Surrogate-model predictions

GaP in F-43m, interstitial Ge carrying total charge +2, zinc-blende by ML-r2SCAN -> migration barrier 1.27 eV